Rough figures, taken from calculations and perturbed at random.

The approximate HSE06+SOC data give the electron Schottky barrier shift ΔφBn for Sn for Si in plane 1 (site 2, with 2 Ti and 2 Si as neighbours) at a contact of amorphous Ti0.50Si0.50 on Si, sample 10 as 0.0 eV.
For Ga substituting for Si in atomic plane 4 of the interface between amorphous Ti₀.₆₂(Si,Ge)0.38 and Si₀.₅Ge₀.₅ (site 1, coordinated by 2 Ge and 2 Si, sample 1), approximate r2SCAN (VASP, relaxed, k points: 6) gives the electron Schottky barrier shift ΔφBn as 0.46 eV.
The approximate r2SCAN (VASP, relaxed, k points: 3) prediction for the electron Schottky barrier shift ΔφBn of silicon contacted by amorphous Ti₀.₅₀Si₀.₅₀ (wide sample 1) with As in place of Si at site 1 of plane 5 (4 neighboring Si atoms) is -0.3 eV.
In approximate r2SCAN (VASP, relaxed, spin orbit: False), the electron Schottky barrier shift ΔφBn associated with Sb for Si in plane 3 (site 4, with 4 Si as neighbours) at a contact of amorphous Ti0.50Si0.50 on Si, sample 14 is about -0.11 eV.
Approximate HSE06+SOC puts the electron Schottky barrier shift ΔφBn for B at film void site 2 (neighbors Ti ×3, Ge ×2, Si ×4) in a-Ti₀.₅₀(Si,Ge)0.50/Si₀.₅Ge₀.₅ contact stack sample #16 at about -0.07 eV.
If you need the electron Schottky barrier shift ΔφBn for the tin impurity occupying silicon site 3 in plane 4, surrounded by 4 Si, at an amorphous Mo₀.₃₃Si₀.₆₇ contact on silicon (sample 2), approximate r2SCAN (VASP, unrelaxed, k points: 4, spin orbit: False) gives 0.01 eV.
Turning to Sn for Si in the film (site 11, with 7 Ti and 2 Si as neighbours) at a contact of amorphous Ti0.50Si0.50 on Si, sample 7, the approximate r2SCAN (VASP, relaxed) electron Schottky barrier shift ΔφBn amounts to about -0.11 eV.
Approximate r2SCAN (VASP, unrelaxed, k points: 3, spin orbit: False) predicts the electron Schottky barrier shift ΔφBn for Sb replacing Si in atomic plane 1 of the interface between amorphous Ti₀.₅₀Si₀.₅₀ and Si (site 2, coordinated to 1 Ti and 4 Si, wide sample 9) to be -0.16 eV.
Here the electron Schottky barrier shift ΔφBn for substitutional Sn on Ge site 3, coordinated by 3 Ti, 1 Ge and 2 Si, in atomic layer 1 of the Si₀.₅Ge₀.₅/amorphous Ti₀.₆₂(Si,Ge)0.38 interface (sample 3) is given by approximate HSE06 (VASP, unrelaxed) as -0.1 eV.
Entry for S for Si in the film (site 1, with 2 Ti and 4 Si as neighbours) at a contact of amorphous Ti0.50Si0.50 on Si, wide sample 4: approximate r2SCAN (VASP, unrelaxed) electron Schottky barrier shift ΔφBn = about 0.0 eV.
The approximate r2SCAN (VASP, relaxed) value of the electron Schottky barrier shift ΔφBn for C in a void of the film (site 3, with 1 Ti and 4 Si as neighbours) at a contact of amorphous Ti0.50Si0.50 on Si, sample 11 is about 0.1 eV.
At the approximate r2SCAN (Ansatz, on VASP's structure) level, the electron Schottky barrier shift ΔφBn for the antimony impurity occupying silicon site 1 in plane 4, surrounded by 4 Si, at an amorphous Pt₀.₅₀Si₀.₅₀ contact on silicon (sample 1) is -0.99 eV.
In the approximate r2SCAN (VASP, relaxed) description of wide sample 4 of the junction between Si₀.₅Ge₀.₅ and amorphous Ti₀.₅₀(Si,Ge)0.50 with Se in place of Si in atomic plane 1 (site 5, coordination 4 Ti + 2 Si), the electron Schottky barrier shift ΔφBn is about 0.1 eV.
In approximate r2SCAN (VASP, relaxed), the electron Schottky barrier shift ΔφBn associated with S in a void of the film (site 3, with 2 Ti, 3 Ge and 1 Si as neighbours) at a contact of amorphous Ti0.62(Si,Ge)0.38 on Si0.5Ge0.5, sample 1 is 0.21 eV.
In approximate r2SCAN (VASP, relaxed), the electron Schottky barrier shift ΔφBn associated with substitutional As on Ge site 4, coordinated by 2 Ti, 2 Ge and 1 Si, in atomic layer 2 of the Si₀.₅Ge₀.₅/amorphous Ti₀.₅₀(Si,Ge)0.50 interface (sample 10) is about -0.13 eV.
Applied to the boron impurity occupying silicon site 2 in plane 3, surrounded by 4 Si, at an amorphous Ti₀.₅₀Si₀.₅₀ contact on silicon (sample 10), approximate r2SCAN (VASP, relaxed, k points: 4) gives the electron Schottky barrier shift ΔφBn as about 0.54 eV.
